Learned estimates of DFT results for materials that may not exist

With ML-HSE06 + SOC, we obtain for GaAs0.5Sb0.5/Al0.125Ga0.875Sb on In0.875Al0.125As(001) (remark: this method failed a lab check) a CBO (Al0.125Ga0.875Sb − GaAs0.5Sb0.5) of 0.5 eV. Calculations on orthorhombic Li3AgGa (Pma2, orthorhombic) with ML-r²SCAN yield a predicted bandgap energy of 0.0 eV.